Neural-network predictions for possibly hypothetical materials

Calculations on the MgS/InxAl1−xP (x = 0.6875) heterojunction (substrate: GaAs(001)) with ML-HSE06 with spin–orbit coupling yield a predicted second layer's gap of 2.2 eV.
Calculations on In0.125Al0.875As/In0.1875Ga0.8125As on GaAs(001) with ML-HSE06 with spin–orbit coupling yield a predicted second layer's gap of 1.0 eV.